Estimated by a model fitted to DFT

Within ML-predicted HSE, the (Ga$_{\mathrm{Al}}$–Cl$_{\mathrm{As}}$) defect complex in B3 AlAs (remark: shallow levels aren't counted) is found to have a (0/+) defect level below the bottom of the conduction band of 0.8 eV.

The (Vac$_{\mathrm{O}}$–P$_{\mathrm{O}}$) defect complex in alpha-quartz SiO$_2$ (P3$_2$21) was studied in ML-estimated HSE (remark: shallow levels aren't counted), where its (+/2+) defect level below the bottom of the conduction band equals 6.46 eV.

Within surrogate HSE, Ca on In's site next to Se on O's site in bixbyite In2O3 (Ia-3) (remark: shallow levels aren't counted) is found to have a (3+/5+) defect level below the bottom of the conduction band of 1.67 eV.

The (C$_{\mathrm{Be}}$–B$_{\mathrm{Be}}$) defect complex in wurtzite BeO (P6$_3$mc) was studied in estimated HSE (remark: shallow levels aren't counted), where its (+/3+) defect level below the bottom of the conduction band equals 5.37 eV.

The (S$_{\mathrm{O}}$–S$_{\mathrm{O}}$) defect complex in rutile SnO$_2$ (P4$_2$/mnm) was studied in ML-predicted HSE (remark: shallow levels aren't counted), where its (2+/4+) defect level below the bottom of the conduction band equals 1.96 eV.

B on Ge's site next to Pt on Ge's site in diamond-cubic Ge (Fd-3m) was studied in ML-estimated HSE (remark: shallow levels aren't counted), where its (2-/-) defect level below the bottom of the conduction band equals 0.03 eV.

The (Te$_{\mathrm{O}}$–Si$_{\mathrm{Zr}}$) defect complex in monoclinic ZrO$_2$ (P2$_1$/c) was studied in surrogate HSE (remark: shallow levels aren't counted), where its (2+/4+) defect level below the bottom of the conduction band equals 3.82 eV.

Within ML-predicted HSE, the (Ni$_{\mathrm{i}}$–Hf$_{\mathrm{O}}$) defect complex in o-HfO$_2$ (Pca2$_1$) (remark: shallow levels aren't counted) is found to have a (2+/4+) defect level below the bottom of the conduction band of 2.91 eV.

Within surrogate HSE, the (K$_{\mathrm{Hf}}$–As$_{\mathrm{Hf}}$) defect complex in HfSiO$_4$ (I4$_1$/amd) (remark: shallow levels aren't counted) is found to have a (+/2+) defect level below the bottom of the conduction band of 6.86 eV.

P on Si's site next to Se on N's site in β-Si3N4 (P63/m) was studied in ML-HSE (remark: shallow levels aren't counted), where its (0/2+) defect level below the bottom of the conduction band equals 3.12 eV.

Within surrogate HSE, the (Si$_{\mathrm{S}}$–Cu$_{\mathrm{Mo}}$) defect complex in 2H-MoS$_2$ (remark: shallow levels aren't counted) is found to have a (-/0) defect level below the bottom of the conduction band of 1 eV.

Within ML-estimated HSE, the (Ni$_{\mathrm{i}}$–Vac$_{\mathrm{C}}$) defect complex in 4H-SiC (P6$_3$mc) (remark: shallow levels aren't counted) is found to have a (+/2+) defect level below the bottom of the conduction band of 2.02 eV.